Estimates from a network trained on simulations:

monoclinic H10Mg3Zn2 (space group C2/m) by ML-DFT (r2SCAN) (remark: without LO-TO splitting) => highest Γ-point phonon frequency 1804 cm⁻¹
54.1Al2O3–26.1Ta2O5–19.8SiO2 glass (mol%) by ML-DFT (r2SCAN) (remark: a learned potential made the glass) => formation energy per atom (ΔEf) -3.0 eV/atom
single-layer PbI2 contacted by ZrSiSe by ML-r2SCAN+rVV10 with HSE06 band edges (remark: this method failed a lab check) => n-type barrier height 0.7 eV
C2/m CuAl (001) contact on I4/mmm Rb2HgO2 (001), lattice match 2 by ML-r2SCAN+rVV10 with HSE06 band edges (remark: this method failed a lab check) => n-type barrier height 1.6 eV
orthorhombic Hf3O8Ti (space group Immm), migration of the O vacancy, ion charge: -2, path: the easiest by ML-HSE06 on a learned potential's paths => migration energy 0.9 eV
tetragonal AuTaZn(104) slab (space group P4/nmm) by ML-DFT (r2SCAN) => surface energy γ 1.6 J m⁻²
monoclinic CrS2Se(100) slab (space group P2_1/c), from the bulk band edges by ML-hybrid DFT (HSE06) => ionization potential (IP) 5.8 eV
In2AsP (110) contacted by Ni4B3 by ML-r2SCAN with HSE06 band edges (remark: this method failed a lab check) => n-type barrier height -0.2 eV
tetragonal Ag3Zn (space group I4/mmm), neutral Ag vacancy defect (Vac(Ag)), Ag-rich growth conditions by ML-DFT (r2SCAN) => formation enthalpy 0.6 eV
monoclinic Ca3Ge3Ni2O12 (space group C2/c) by ML-r2SCAN+U => predicted bandgap energy 0.6 eV
orthorhombic Ba2BiInS5(111) slab (space group Pnma) by ML-r2SCAN+rVV10 => surface energy γ 0.6 J m⁻²
orthorhombic CrFeO4(010) slab (space group Cmcm), from the bulk band edges by ML-r2SCAN+U => ionization potential (IP) 6.9 eV